Q: What does ML-DFT (r2SCAN) give for monoclinic Zn9V3Ti3Ge3N19 (space group C2, No. 5)?
A: The average linear thermal expansivity at T = 300 K is 4 ppm/K.

Q: What does ML-HSE06 on a learned potential's paths give for diffusion of interstitial lithium in tetragonal LiKSe (space group P4/nmm, No. 129) (ion charge: 1, path: the easiest)?
A: The migration barrier Em is 0.3 eV.